crystal, space group, system, functional, formation energy E_f [eV]
monoclinic Na2B2Se7, No. 15, "neutral V(Na) center, Na-rich", ML-r2SCAN+rVV10, 3.14
hexagonal MoTiB4, No. 191, "neutral V(B) center, B-rich", ML-r2SCAN, 0.27
RaCu2O3, Pmmn, "neutral O vacancy, O-rich", ML-r2SCAN, 2.49
monoclinic Ta2TlCaO3N3, No. 7, "neutral V(N) center, N-rich", ML-r2SCAN, 1.38
monoclinic V2CuO4, No. 15, "neutral Vac(O) center, O-rich", ML-r2SCAN+U, 4.48
triclinic CdCuLiSiS4, No. 1, "neutral V(S) center, S-rich", ML-r2SCAN, 2.89
orthorhombic Zr3N4, No. 62, "neutral V(Zr) center, Zr-rich", ML-r2SCAN, 9.12
BiAlTe3, Ama2, "neutral Te vacancy, Te-rich", ML-HSE06+D3, 2.03
rhombohedral ZnTi4N2, No. 166, "neutral V(N) center, N-rich", ML-r2SCAN+rVV10, 4.87
VSbF10, P-1, "neutral V vacancy, V-rich", ML-r2SCAN+rVV10, 15.50
tetragonal Mg9SnLa2, No. 123, "neutral V(Sn) center, Sn-rich", ML-r2SCAN, 2.42
triclinic Al17S21N3, No. 1, "neutral V(Al) center, Al-rich", ML-r2SCAN, 4.56